Surrogate-model predictions

{"formula": "Fddd TiSi2(001) on P63/mmc AuSn(10-11)", "xc": "ML-predicted r2SCAN+rVV10", "interfacial work of separation [J/m²]": 2.1}